Estimates for ideal, clean interfaces

Calculations on a cubic CoGa(110)/hexagonal Zr(0001) stack with ML-estimated r²SCAN+rVV10 yield a work of separation W_sep of 4.01 J m-2.

Calculations on a tetragonal SrGa4(101)/cubic YH2(110) stack with ML-estimated r²SCAN+rVV10 yield a work of separation W_sep of 1.59 J m-2.

With ML-estimated r²SCAN+rVV10, we obtain for a tetragonal FeNi(100)/cubic Rb2PtCl6(111) stack (remark: this method failed a lab check: work of separation) a work of separation W_sep of 1.33 J m-2.

Calculations on a tetragonal AlInP2(001) [zincblende (100)]/tetragonal PrOBr(001) stack with ML-estimated r²SCAN+rVV10 yield a work of separation W_sep of 0.44 J m-2.

With ML-estimated r²SCAN+rVV10, we obtain for a tetragonal MoO2(100)/orthorhombic BeSiN2(100) stack (remark: this method failed a lab check: work of separation) a work of separation W_sep of 2.13 J m-2.

Calculations on a trigonal IrGe4(10-11)/tetragonal CuAu(001) stack with ML-estimated r²SCAN+rVV10 yield a work of separation W_sep of 2.65 J m-2.

Calculations on Pm-3n Nb3Sn(100) on P63/mmc Zr(10-10) with ML-estimated r²SCAN+rVV10 yield a work of separation W_sep of 4.09 J m-2.

Calculations on Fm-3m ZrC(100) on Pm-3m TmIn3(111) with ML-estimated r²SCAN+rVV10 yield a work of separation W_sep of 1.74 J m-2.

Calculations on I-42d CuInTe2(001) on Fm-3m SrSe(100) with ML-estimated r²SCAN+rVV10 yield a work of separation W_sep of 0.34 J m-2.

With ML-estimated r²SCAN+rVV10, we obtain for F-43m AlSb(111)B on P63/m Si3N4(10-10) a work of separation W_sep of 2.05 J m-2.

With ML-estimated r²SCAN+rVV10, we obtain for a hexagonal MoC(11-20)/TaN(10-10) (P-62m) stack a work of separation W_sep of 6.81 J m-2.

With ML-estimated r²SCAN+rVV10, we obtain for Ru(0001) deposited on Ti-terminated Ti5Si3(0001) (Mn5Si3 structure) (remark: this method has passed no lab check, and failed one on pairs that react) a work of separation W_sep of 4.82 J m-2.

With ML-estimated r²SCAN+rVV10, we obtain for a cubic NaCl(100)/MoSi2-type OsAl2(001) stack a work of separation W_sep of 0.33 J m-2.

Calculations on a rhombohedral Bi2Te2Se(0001)/trigonal SrMg2Bi2(0001) stack with ML-estimated r²SCAN+rVV10 yield a work of separation W_sep of 0.36 J m-2.

With ML-estimated r²SCAN+rVV10, we obtain for a B1 TbTe(100)/tetragonal AlInAs2(112) [zincblende (110)] stack (remark: this method failed a lab check: work of separation) a work of separation W_sep of 0.76 J m-2.

With ML-estimated r²SCAN+rVV10, we obtain for a cubic YB6(110)/cubic KBr(110) stack (remark: this method failed a lab check: work of separation) a work of separation W_sep of 0.58 J m-2.

With ML-estimated r²SCAN+rVV10, we obtain for a B2 PrHg(110)/TaN(10-11) (P-62m) stack a work of separation W_sep of 2.47 J m-2.

Calculations on C2/m SrBi2O4(100) on Pnnm FeP2(101) with ML-estimated r²SCAN+rVV10 yield a work of separation W_sep of 0.45 J m-2.

With ML-estimated r²SCAN+rVV10, we obtain for P-62m TaN(10-10) on R-3 ZnGeO3(0001) (remark: this method failed a lab check: work of separation) a work of separation W_sep of 2.57 J m-2.

Calculations on a hexagonal PdTe(10-10)/orthorhombic Ag2SO4(001) stack with ML-estimated r²SCAN+rVV10 (remark: this method failed a lab check: work of separation) yield a work of separation W_sep of 0.54 J m-2.

With ML-estimated r²SCAN+rVV10, we obtain for a cubic CdS(111)A/cubic Na2Se(111) stack a work of separation W_sep of 0.67 J m-2.

With ML-estimated r²SCAN+rVV10, we obtain for Sr(001) deposited on CaCO3(10−14) (calcite structure) (remark: this method failed a lab check: a work of adhesion's change between two substrates) a work of separation W_sep of 0.54 J m-2.

Calculations on P63/mmc AgAlO2(10-10) on I-42d CdSiAs2(101) with ML-estimated r²SCAN+rVV10 yield a work of separation W_sep of 0.58 J m-2.

With ML-estimated r²SCAN+rVV10, we obtain for a face-centered cubic Pd(111)/monoclinic Nb6C5(021) stack a work of separation W_sep of 3.66 J m-2.